{"compound": "Ge1 Li2 Se3", "space_group": "C2/m, monoclinic", "system": "(001)-oriented surface, from the bulk band edges", "method": "ML-HSE06", "ionization energy [eV]": 4.89}
{"compound": "tungsten disulfide monolayer covered by amorphous Hf₂Ta₂O₉", "method": "ML-r²SCAN with hybrid band edges", "remark": "a learned potential made the glass; this method failed a lab check", "electron barrier [eV]": 1.15}